Predictions of a model fitted to DFT (not calculations).

formula  theory  remark  Young's modulus [GPa]
a-In0.91Al0.09  ML-r²SCAN+rVV10  a learned potential made the glass  39.5
a-Zr0.52B0.27W0.21  ML-DFT-r2SCAN  a learned potential made the glass; the modulus is about 15% above a fully relaxed glass's  129
amorphous Y96Hf4 oxide  ML-r²SCAN+rVV10  a learned potential made the glass  113
non-crystalline Se0.82Sb0.13In0.05  ML-r²SCAN+rVV10  a learned potential made the glass  16.2
non-crystalline Se0.57K0.43  ML-r²SCAN+rVV10  a learned potential made the glass  18.7
non-crystalline Y0.73Hf0.14Al0.07P0.06Ox  ML-r²SCAN+rVV10  a learned potential made the glass  115
non-crystalline Ta0.85Bi0.15Ox  ML-r²SCAN+rVV10  a learned potential made the glass  85
non-crystalline Si0.5B0.28Al0.22Ox  ML-r²SCAN+rVV10  a learned potential made the glass  59